Estimated by a model fitted to DFT

- tetragonal TaO2(101) grown on orthorhombic AlGaN2(100) [wurtzite (11-20)]: estimated r²SCAN+rVV10 (remark: this method failed a lab check: work of separation) work per unit area to separate the interface into two free surfaces 3.15 J/m2
- cubic FeRh(100) grown on tetragonal SnO2(100): estimated r²SCAN+rVV10 (remark: this method failed a lab check: work of separation) work per unit area to separate the interface into two free surfaces 2.97 J/m2
- cubic TmAu(110) grown on cubic CsBr(110): estimated r²SCAN+rVV10 (remark: this method failed a lab check: work of separation) work per unit area to separate the interface into two free surfaces 0.6 J/m2
- orthorhombic SrSnO3(010) grown on t-ZrO2(001): estimated r²SCAN+rVV10 work per unit area to separate the interface into two free surfaces 1.66 J/m2